Output of a DFT surrogate for known or invented materials

tetragonal Pd₄S (100) on cubic PbS (111) / ML-r2SCAN+rVV10 / interface dipole potential 1.23 eV
P4/nmm BaHI(001) on Pnma LaBO3(101) / ML-r2SCAN+rVV10 / interface dipole potential 0.63 eV
monoclinic As₂Te₃ (100) on zinc-blende BeTe (110) / ML-r2SCAN+rVV10 / interface dipole potential -0.19 eV
Pnma NaMgF3(001) on Pnnm RuAs2(010), fit 3 / ML-r2SCAN+rVV10 / interface dipole potential -0.61 eV